# A fitted model's guesses for materials that may not exist (not simulated directly)

We ran ML-r2SCAN+U+rVV10 on Mn5SiO12 (space group C2/m) (calculated at 300 K) and found that its median mean free path of heat carriers is 93 nm. When BaSb4O6 (space group P4/mmm) (calculated at 300 K) is calculated with ML-DFT (r2SCAN), the median mean free path of heat carriers is 10.3 nm. We ran ML-DFT (r2SCAN) on CaSi(CO3)2 (space group R-3) (at 300 K) and found that its median mean free path of heat carriers is 22.8 nm. When LiSc4Ag3Sn4Te12 (space group P21/m) (at 300 K) is calculated with ML-r2SCAN+rVV10, the median mean free path of heat carriers is 10.9 nm.